Surrogate-model predictions

compound  method  ideal work of separation [J/m^2]
TaMoN(001) with a PaN(100) overlayer  surrogate r²SCAN+rVV10  2.3
SnF3(100) with a Na2Te(111) overlayer  surrogate r²SCAN+rVV10  0.5